Predictions of a model fitted to DFT for materials that may not exist (not calculations).

2L-Lu₂Te₃ was studied in ML-r²SCAN+rVV10 (remark: this method failed a lab check), where its work of adhesion equals 0.27 J/m2.

Within ML-r²SCAN+rVV10, 2L-WNi₂Te₃ (remark: this method failed a lab check) is found to have a work of adhesion of 0.36 J/m2.

Within ML-r²SCAN+rVV10, 2L-CrSe₂ (remark: this method failed a lab check) is found to have a work of adhesion of 0.44 J/m2.

2L-SnBi₂Te₄ was studied in ML-r²SCAN+rVV10 (remark: this method failed a lab check), where its work of adhesion equals 0.31 J/m2.

2L-Nb₃RhS₈ was studied in ML-r²SCAN+rVV10 (remark: this method failed a lab check), where its work of adhesion equals 0.36 J/m2.

bilayer MgB2Se6 was studied in ML-r²SCAN+rVV10 (remark: this method failed a lab check), where its work of adhesion equals 0.26 J/m2.

bilayer TaMnTe3 was studied in ML-r²SCAN+rVV10 (remark: this method failed a lab check), where its work of adhesion equals 0.33 J/m2.

2L-La₂PI₂ was studied in ML-r²SCAN+rVV10 (remark: this method failed a lab check), where its work of adhesion equals 0.21 J/m2.

2L-SrFI was studied in ML-r²SCAN+rVV10 (remark: this method failed a lab check), where its work of adhesion equals 0.25 J/m2.

2L-InI₃ was studied in ML-r²SCAN+rVV10 (remark: this method failed a lab check), where its work of adhesion equals 0.19 J/m2.

2L-SrPS₃ was studied in ML-r²SCAN+rVV10 (remark: this method failed a lab check), where its work of adhesion equals 0.23 J/m2.

2L-MgCl₂ was studied in ML-r²SCAN+rVV10 (remark: this method failed a lab check), where its work of adhesion equals 0.17 J/m2.